Estimated by a model fitted to DFT

| compound | space group | system | method | migration barrier [eV] |
|---|---|---|---|---|
| SiC | P63mc | Ru migration by the vacancy mechanism, 4H, on Si's site, paired with a vacancy of Si, charge -1 | ML-predicted DFT (r2SCAN) | 3.43 |